Surrogate-model predictions for materials that may not exist (not calculations):

[ML-r2SCAN+U] Cr₂CuO₇ in No. 15: gap slope with pressure = -43 meV/GPa
[ML-r²SCAN] α-Bi₂O₁₁Ti₄: gap slope with pressure = 3 meV/GPa